Learned estimates of DFT results for known or invented materials (not first-principles results):

Within ML-r2SCAN, InAcO3 (R3c) is found to have a high-frequency relative permittivity of 4.41. Within ML-r2SCAN, TiAcRbS4 (P21/m) is found to have a r2SCAN high-frequency relative permittivity of 4.46. AlBeBO4 (P2) was studied in ML-HSE06, where its high-frequency relative permittivity equals 2.81. Within ML-r2SCAN, BiSnV3Sr2O13 (C2/m) is found to have a high-frequency relative permittivity of 3.94. ScH3Sn3O6 (P-3) was studied in ML-HSE06, where its high-frequency relative permittivity equals 4.11. Within ML-r2SCAN and r2SCAN+rVV10, YRbS2 (R-3m) is found to have a high-frequency relative permittivity of 4.44. Within ML-HSE06, Nb3TaCs4O8F8 (P-1) is found to have a high-frequency relative permittivity of 3.05. Hg2ZnMg3Ca3S9 (P-1) was studied in ML-r2SCAN, where its high-frequency relative permittivity equals 5.17. PbAcO2Br (I4mm) was studied in ML-r2SCAN, where its high-frequency relative permittivity equals 4.62. Within ML-r2SCAN, Ba10TeSe5S4 (P42/m) is found to have a r2SCAN high-frequency relative permittivity of 4.79. Within ML-r2SCAN, calcium dioxide (C2/c) is found to have a r2SCAN high-frequency relative permittivity of 3.25. MgCa2As2O8 (P-1) was studied in ML-r2SCAN+U and HSE06, where its high-frequency relative permittivity equals 2.86.